Estimates for ideal, clean interfaces

## Co$_2$MnAl(110)/Sb$_2$S$_3$(100) interface
estimated r2SCAN+rVV10 results
remark: this method failed a lab check: work of separation
interfacial work of separation: 1.7 J m-2

## Im-3m Na(110) on R-3m CuRhO2(10-14)
estimated r2SCAN+rVV10 results
remark: this method failed a lab check: work of separation
interfacial work of separation: 2.78 J m-2

## SrIn$_2$P$_2$(10$\bar{1}$0)/Tb$_2$O$_2$Te(103) interface
estimated r2SCAN+rVV10 results
interfacial work of separation: 0.6 J m-2

## F-43m CuCl(110) on P6/mmm Li3N(10-10)
estimated r2SCAN+rVV10 results
interfacial work of separation: 0.46 J m-2

## Nb$_3$Au(100)/HfN(100) interface
estimated r2SCAN+rVV10 results
interfacial work of separation: 2.92 J m-2

## GaP(111)B/K$_2$O(111) interface
estimated r2SCAN+rVV10 results
interfacial work of separation: 1.45 J m-2

## P213 FeSi(100) on Fm-3m LiBr(100)
estimated r2SCAN+rVV10 results
interfacial work of separation: 0.59 J m-2

## Pnma PtSi(101) on Cmcm YSi(111)
estimated r2SCAN+rVV10 results
interfacial work of separation: 2.72 J m-2

## Ti(0001) on LiYF4(112) (scheelite structure)
estimated r2SCAN+rVV10 results
remark: this method failed a lab check: a work of adhesion's change between two substrates
interfacial work of separation: 1.09 J m-2

## BaNb$_4$O$_6$(100)/Ge(110) interface
estimated r2SCAN+rVV10 results
remark: this method failed a lab check: work of separation
interfacial work of separation: 1.95 J m-2

## Ce(111) on AlN(10−10) (wurtzite structure)
estimated r2SCAN+rVV10 results
remark: this method failed its lab check
interfacial work of separation: 2.37 J m-2

## Cmcm NiB(111) on P-6m2 WC(10-11)
estimated r2SCAN+rVV10 results
interfacial work of separation: 4.38 J m-2

## Cu$_{15}$Si$_4$(110)/Tc(10$\bar{1}$1) interface
estimated r2SCAN+rVV10 results
interfacial work of separation: 4.55 J m-2

## Pt$_5$Se$_4$(001)/CoSb$_3$(110) interface
estimated r2SCAN+rVV10 results
remark: this method failed a lab check: work of separation
interfacial work of separation: 1.49 J m-2

## Pnma Ir3Si4(100) on Pbam Bi2Al4O9(010)
estimated r2SCAN+rVV10 results
remark: this method failed a lab check: work of separation
interfacial work of separation: 1.08 J m-2

## SrGa$_4$(103)/Mo$_2$N(001) interface
estimated r2SCAN+rVV10 results
interfacial work of separation: 2.34 J m-2

## Pd(001) on TiO2(001) (brookite structure)
estimated r2SCAN+rVV10 results
remark: this method failed a lab check: a work of adhesion's change between two substrates
interfacial work of separation: 1.22 J m-2

## LaMg$_3$(110)/hexagonal MoS$_2$(0001) interface
estimated r2SCAN+rVV10 results
remark: this method failed a lab check: work of separation
interfacial work of separation: 1.01 J m-2

## SrF$_2$(110) (fluorite structure) covered by CuZn(110)
estimated r2SCAN+rVV10 results
remark: this method failed a lab check: a work of adhesion's change between two substrates
interfacial work of separation: 0.4 J m-2

## PtSi(101)/Na(110) interface
estimated r2SCAN+rVV10 results
interfacial work of separation: 1.74 J m-2

## Ti$_2$AlN(0001)/LuMg(100) interface
estimated r2SCAN+rVV10 results
interfacial work of separation: 3.06 J m-2

## FePd(001)/Cu$_2$ZnGeTe$_4$(001) interface
estimated r2SCAN+rVV10 results
remark: this method failed a lab check: work of separation
interfacial work of separation: 2.37 J m-2

## P21/c Pt5Se4(001) on Pnnm CuSe2(001)
estimated r2SCAN+rVV10 results
interfacial work of separation: 0.71 J m-2

## B$_{13}$C$_2$(01$\bar{1}$2)/ZnO(11$\bar{2}$0) interface
estimated r2SCAN+rVV10 results
remark: this method failed a lab check: work of separation
interfacial work of separation: 3.55 J m-2